Machine-learning estimates, not calculations

monoclinic HfO$_{2}$ (space group P2$_{1}$/c, monoclinic), palladium hopping between interstitial positions, neutral; ML-HSE06 hybrid DFT; migration barrier 2.32 eV
alpha-Al2O3 (space group R-3c), Nb on Al's site next to a vacancy of Al; ML-estimated HSE06 hybrid DFT (remark: shallow levels aren't counted); charge-state transition level (0/1-) referenced to the VBM 1.21 eV